Cu1 In1 Pd2 (space group P4/mmm) by ML-r2SCAN -> elastic constant C66 70.8 GPa
N3 Nb1 V2 (space group P-62m) by ML-r2SCAN -> average volume per atom 9.39 Å^3/atom
Cu1 Ge1 O1 Sc4 (space group Cmcm) by ML-r2SCAN -> L* (CIELAB colour) 74.2
MnHfTiO6 (space group P42nm) by ML-r2SCAN+U -> inverse volume compressibility 231 GPa
Cu2HgPO2Se2 (space group C2) by ML-r2SCAN+rVV10 shifted to the HSE06 gap -> index of refraction at 589 nm 3.06
As3 La2 Ni1 Pt4 (space group P-4m2) by ML-r2SCAN -> density ρ 11.8 g cm⁻³
As2 Co1 In2 O7 (space group R32) by ML-r2SCAN -> (k_t²)_max 0.63 %
Bi2SF4 (space group P42/mnm) by ML-r2SCAN shifted to the HSE06 gap -> no(589 nm) 2.95
Al1 Ga1 Mg1 Se4 (space group P4/nbm) by ML-r2SCAN and r2SCAN+rVV10 -> double refraction 0.076
As2 Ho6 P3 Se1 (space group C2/m) by ML-r2SCAN -> Debye velocity 3.18 km s⁻¹
Ca1 Hf1 Pd2 (space group P4/mmm) by ML-r2SCAN -> mean interband ε″ (800–2500 nm) 28.5
Pt3Pd5 (space group R-3m) by ML-r2SCAN -> elastic constant C11 318 GPa
Al(001)–Co2Si-structured Ni2Si(101) interface by ML-r2SCAN+rVV10 (remark: this method failed a lab check) -> work of adhesion Wad (at most 2γ_metal) 2.39 J m⁻²
Mn3 Pd3 S4 Se8 (space group I4_1md) by ML-r2SCAN -> largest local moment 3.38 Bohr magnetons
O1 Pd1 W3 (space group P2_1/c) by ML-r2SCAN -> ρλ product along the least favorable axis 40.5 ×10⁻¹⁶ Ω m²
Al1 Ga1 Sc1 Zr1 (space group Pmmm) by ML-r2SCAN -> bandwidth of hyperbolic dispersion 0.000 eV